Si3Ge3P4O22 in #19; ML-r2SCAN+rVV10; hole effective mass 10.4 m_0
Ti3Rh5/Si(100) Schottky contact, with S segregation; ML-r²SCAN; interfacial energy γ 0.05 J/m^2
W(110)/SiC(110) (zinc blende structure) stack; ML-r2SCAN+rVV10 (remark: this method failed a lab check); W_sep 4.24 J/m^2
LiSn2N3 in Cmc21, (010) surface, from the bulk band edges; ML-HSE; ionisation energy 6.08 eV
GdMoO4 in R32; ML-r²SCAN; enthalpy of formation -2.81 eV/atom
Sb(0001)/TiSi2(010) (C49 structure) stack; ML-r2SCAN+rVV10 (remark: this method failed a lab check); W_sep 0.93 J/m^2
P24H26N4S2 in #13; ML-HSE; estimated band gap 2.98 eV
Ni4Cu in #71, (013)-oriented surface; ML-r2SCAN+rVV10; WF 4.86 eV